Estimated by a model fitted to DFT

Within surrogate HSE06 hybrid DFT, W substituting for Hf next to Fe substituting for Hf in orthorhombic Hf1 O2 [Pca2<sub>1</sub>] (remark: shallow levels aren't counted) is found to have a (6-/8-) CTL above the VBM of 5.98 eV.